{"formula": "BaSiTeO₆", "sg": "No. 149", "xc": "ML-DFT (r2SCAN)", "electronic permittivity": 3.15}
{"formula": "ZnO-In₂O₃ glass (molar ratio 70.1:29.9)", "xc": "ML-r2SCAN+rVV10", "remark": "a learned potential made the glass", "formation energy [eV/atom]": -1.65}
{"formula": "Tc in Mo at 850 K", "xc": "ML-DFT (r2SCAN)", "free energy of segregation to grain boundaries [eV]": -0.34}
{"formula": "Pb(001)/In₂O₃(011̄2) (corundum type) interface", "xc": "ML-r2SCAN+rVV10 with HSE06 band edges", "electron barrier [eV]": -0.26}
{"formula": "TeO₂(110)/ferroelectric orthorhombic HfO₂(210) heterostructure", "xc": "ML-r2SCAN+rVV10 with HSE06 band edges", "valence offset (film less substrate) [eV]": 0.74}
{"formula": "AgHo₂NaSe₄", "sg": "No. 2", "case": "Ba at the Na position, optimal growth conditions for forming the defect", "xc": "ML-r2SCAN+rVV10 with HSE06 band edges", "remark": "further charges may be stable", "formation energy with Fermi level in mid gap [eV]": 1.06}
{"formula": "monolayer SnS2 on Rh(111)", "xc": "ML-r2SCAN+rVV10 with HSE06 band edges", "remark": "this method failed a lab check", "electron barrier [eV]": 0.43}
{"formula": "AlCsAs₂Se₅", "sg": "No. 1", "xc": "ML-DD-r2SCANH with spin-orbit coupling", "predicted band gap [eV]": 2.70}
{"formula": "ScZr", "sg": "Cmcm", "case": "neutral Sc vacancy, Sc-rich", "xc": "ML-DFT (r2SCAN)", "formation energy [eV]": 2.29}
{"formula": "a-Si0.75B0.25O1.364N0.341", "xc": "ML-r2SCAN+rVV10", "remark": "a learned potential made the glass", "formation energy [eV/atom]": -2.42}
{"formula": "Pa₂Sr₅K₂As₂Se₁₃", "sg": "No. 9", "xc": "ML-r2SCAN+rVV10", "hole mass [m_e]": 9.1}
{"formula": "VAuCl₆", "sg": "No. 14", "xc": "ML-hybrid DFT (HSE06)", "electronic permittivity": 4.17}
{"formula": "ordered Mg₀.₂₅Cd₀.₇₅S", "sg": "No. 215", "case": "N at the S position", "xc": "ML-hybrid DFT (HSE06)", "remark": "further charges may be stable", "transition level above valence band (0/-1) [eV]": 0.81}
{"formula": "Mo₂LaCaO₈", "sg": "No. 82", "xc": "ML-r2SCAN+U", "bulk modulus [GPa]": 99}
{"formula": "NiBe₂O₃", "sg": "No. 115", "xc": "ML-DFT (r2SCAN)", "formation energy [eV/atom]": -2.29}
{"formula": "TaPmBr₈", "sg": "No. 14", "xc": "ML-r2SCAN+rVV10", "hole mass [m_e]": 4.2}